Estimates, from a fitted model

For each compound: ML-estimated high-frequency dielectric constant; ML-estimated bulk modulus B [GPa]
In₂Mo₂S₇ 9 53
SbH₅ 3.6 5.2
AlLiO₁₀Ta₂Tb₂ 4.0 147
Be₂Ga₂Ag₂Se₅S 6.3 64
ReBr₄ (rhenium(IV) bromide) 5.3 13.4
PdNF 6.6 55
MnNiPd2O6 9 164
KInO2 3.5 98
Cs₄Pr₂Zr₂Se₉ 5.4 26.9
Ni₇BiO₁₂ 9 176
SI 5.8 9.1
Al₀.₂₈Pd₀.₀₄B₀.₆₁₂Te₀.₀₆₈N 4.2 127
BiSbTeS₂ 21 40.1
Ga3NiInSe7 [P63] 7.0 41.8
Ba₂Nd₁₂Mg₂O₂₂ 4.3 131
KBi₂Cl₂F₁₇ 2.5 14.6
HoCu6GeP7O22 3.0 61
MoBr₆ 6.1 11.3
Pb₀.₈₉Sn₀.₁₁Se [Fm-3m, #225] 25 52
SbH6SN3 3.5 15.7
Al₀.₄₃In₀.₅₇N 5.2 162
Sr₂IF₃ 2.8 42.5
Sc₄Sr₇Te₁₃ 7.7 36.3
Br₁.₇GeI₀.₃ 6.0 18.1
Pb1.83Mg0.45Nb1.55O6.39 [Fd-3m] 5.7 98
NiV₂S₄ [Fd-3m, #227] 16 96
Al₀.₄₁In₀.₀₃Fe₀.₅₆N₀.₉₈P₀.₀₂ 8 177
TbTa₂CrO₈ 4.8 176
Gd₄SiO₈ 3.9 145
Se₀.₇S₀.₃ 7.1 13.2
MnCr₀.₅Sb₁.₅Te₄ 21 31.7
Sr3Te2O9 3.5 107